BaLa2Sc2O7 (space group P42/mnm) by ML-r2SCAN => electron-polaron binding energy Eb 201 meV
CaRu2SnS6 (space group R3) by ML-r2SCAN => electron-polaron binding energy Eb 12 meV
K2U2O7 (space group P-1) by ML-r2SCAN => electron-polaron binding energy Eb 329 meV
KCaGeO3(OH) (space group C2/m) by ML-r2SCAN => electron-polaron binding energy Eb 152 meV
YSb6PSe5S8 (space group C2) by ML-r2SCAN+rVV10 and r2SCAN => electron-polaron binding energy Eb 30 meV
Na9Ca6Sn2Au3O22 (space group Cc) by ML-r2SCAN => electron-polaron binding energy Eb 230 meV
Tb2O2S (space group P-3m1) by ML-r2SCAN => electron-polaron binding energy Eb 98 meV
BiSc3Se6 (space group P21/m) by ML-r2SCAN => electron-polaron binding energy Eb 49 meV
Ba2InGaO5 (space group Cmc21) by ML-r2SCAN => electron-polaron binding energy Eb 98 meV
Mg3ZnSi2O8 (space group P21) by ML-r2SCAN => electron-polaron binding energy Eb 155 meV
Mg15SrO16 (space group P4/mmm) by ML-r2SCAN => electron-polaron binding energy Eb 164 meV
Li2SrP4O12 (space group P4/nbm) by ML-r2SCAN => electron-polaron binding energy Eb 186 meV
ZnF2 (space group P42/mnm) by ML-r2SCAN => electron-polaron binding energy Eb 171 meV
RbBaTaO4 (space group P4/nmm) by ML-r2SCAN => electron-polaron binding energy Eb 180 meV
CdI2 (space group R-3m) by ML-r2SCAN+rVV10 and r2SCAN => electron-polaron binding energy Eb 34 meV
Cd3At2I4 (space group R32) by ML-r2SCAN+rVV10 and r2SCAN => electron-polaron binding energy Eb 17 meV
Li4SnS4 (space group Pnma) by ML-r2SCAN+rVV10 and r2SCAN => electron-polaron binding energy Eb 91 meV
Cu4Sn3GeAu4Se12 (space group P-1) by ML-r2SCAN => electron-polaron binding energy Eb 8 meV
Mg2(O2)F2 (space group C2/m) by ML-r2SCAN => electron-polaron binding energy Eb 344 meV
Fe3Cu7W7O32 (space group I4/m) by ML-r2SCAN => electron-polaron binding energy Eb 153 meV
Ba9Al2In4N12 (space group P1) by ML-r2SCAN => electron-polaron binding energy Eb 57 meV
Ba2ScAlO5 (space group Ima2) by ML-r2SCAN => electron-polaron binding energy Eb 163 meV
TlYTe2 (space group R-3m) by ML-r2SCAN => electron-polaron binding energy Eb 31 meV
C6H8O6U (space group P-1) by ML-r2SCAN => electron-polaron binding energy Eb 291 meV